# Predictions of a model fitted to DFT for known or invented materials

crystal  method  remark  ΔE_f [eV per atom]
amorphous C80H20 at 1.990 g/cm³  ML-r²SCAN+rVV10  a learned potential made the glass  0.38